Estimated by a model fitted to DFT

{"formula": "monoclinic HfO2", "sg": "P21/c", "case": "N on O's site next to a vacancy of Hf", "xc": "estimated HSE06", "complex binding energy (> 0 is attractive) for N_{O}•••• + V_{Hf}× -> (N_{O}–V_{Hf})•••• [eV]": 4.93}